Estimated by a model fitted to DFT

Task: estimate the ML-HSE06 result for the first-neighbour pair formed by the Nb-on-Hf substitution and substitutional Zr on the Hf site in baddeleyite-type HfO2.
Answer: E_B (neutral) 0 eV

Q: What does surrogate HSE06 give for one F atom in place of a host O atom immediately neighbouring one O atom in an interstitial position in monoclinic ZrO2 (space group P21/c) (remark: shallow levels aren't counted)?
A: The position of the +2/+1 level above the VBM is 0.73 eV.

Q: What does ML-predicted HSE06 give for a Na_Ga substitution beside substitutional N on the O sublattice in monoclinic Ga2O3 (remark: shallow levels aren't counted)?
A: The transition level above valence band (-1/-2) is 2.74 eV.

Q: What does estimated HSE06 give for one Cr atom in an interstitial position with an empty Zr lattice site as its nearest neighbour in HfZrO4 (space group Pc) (an ordered alloy) (remark: shallow levels aren't counted)?
A: The E(-2/-3) − E_VBM is 4.08 eV.

Q: What does surrogate HSE06 give for the Ga_Si-Mg_C pair in 4H-SiC?
A: The reaction energy gain for Ga_Si(-1) + Mg_C(+1) → Ga_Si–Mg_C(0) is 1.18 eV.

Q: What does ML-predicted HSE06 give for the Sn_Ga substitutional defect directly beside the F-on-N substitution in wurtzite GaN (space group P63mc)?
A: The binding energy (positive if they attract) (between neutral defects) is 1.11 eV.

Q: What does estimated HSE06 give for lithium on the aluminum site paired with substitutional magnesium on the aluminum sublattice in α-Al2O3?
A: The binding energy (positive if they attract) (Li_Al(-2) + Mg_Al(-1) → Li_Al–Mg_Al(-3)) is -0.99 eV.

Task: estimate the ML-predicted HSE06 result for the As_O-Cl_O pair in wurtzite ZnO (space group P63mc) (remark: shallow levels aren't counted).
Answer: transition level for +1/0 relative to the VBM 1.26 eV

Q: What does ML-estimated r2SCAN give for interstitially diffusing W, q = +6 in bixbyite In2O3?
A: The activation energy for migration is 1.8 eV.

Task: estimate the surrogate HSE06 result for the Fe_i-O_i pair in silicon (remark: shallow levels aren't counted).
Answer: +1/0 level below the conduction band minimum 0.39 eV

Task: estimate the ML-estimated HSE06 result for an extra, interstitial nitrogen atom beside an extra, interstitial aluminum atom in wurtzite AlN (space group P63mc) (remark: shallow levels aren't counted).
Answer: thermodynamic +2/0 level above the valence band 3.65 eV